Estimated by a model fitted to DFT

When NiAl (110) on an YAlO3 (100) substrate is calculated with ML-r2SCAN+rVV10 (remark: this method failed a lab check: a work of adhesion's change between two substrates), the work of interfacial separation per unit area is 1.41 J m-2.